According to ML-r2SCAN+rVV10 with HSE06 band edges, monolayer SnO on ZrSiSe (remark: this method failed a lab check) has an n-SBH of 2.33 eV.
According to ML-HSE06 on a learned potential's paths, Sr diffusion via vacancies in orthorhombic SrThO3 (strontium thorate) [Pnma, No. 62] (ion charge: 2, path: the easiest) has a migration energy of 2.23 eV.
According to ML-r2SCAN+D4, orthorhombic BaGa12O19 (barium hexagallate) [Pna21, No. 33] has a bulk modulus B0 of 136 GPa.
According to ML-r2SCAN meta-GGA, K3Sc(PO4)2 [P-3m1] has an ion-clamped dielectric constant (r²SCAN) of 2.75.